Estimates for ideal, clean interfaces

{"compound": "P2_13 RuGe (100)/P4_2/mnm MgSb2O6 (100) junction", "method": "ML-r2SCAN+rVV10", "work of separation [J/m²]": 1.63}
{"compound": "Na(110) on SiC(110) (zinc blende structure)", "method": "ML-r2SCAN+rVV10", "remark": "this method failed its lab check", "work of separation [J/m²]": 1.17}
{"compound": "Fm-3m NiSi2(110) on R-3m Sb(0001)", "method": "ML-r2SCAN+rVV10", "work of separation [J/m²]": 0.68}
{"compound": "F-43m CuI(111)B on P-421m BaSe3(100)", "method": "ML-r2SCAN+rVV10", "work of separation [J/m²]": 0.38}
{"compound": "Pm-3m SrHg(111) on Pm-3m YPt3(100)", "method": "ML-r2SCAN+rVV10", "work of separation [J/m²]": 2.85}
{"compound": "Pnma NiSi (111)/P-62m Pd2Ge (11-21) junction", "method": "ML-r2SCAN+rVV10", "work of separation [J/m²]": 3.04}
{"compound": "P6/mmm LaGa2 (10-12)/Pm-3m CsBr (110) junction", "method": "ML-r2SCAN+rVV10", "remark": "this method failed a lab check: work of separation", "work of separation [J/m²]": 0.56}
{"compound": "Fm-3m BaSe (100)/P4/nmm LaOBr (001) junction", "method": "ML-r2SCAN+rVV10", "work of separation [J/m²]": 0.24}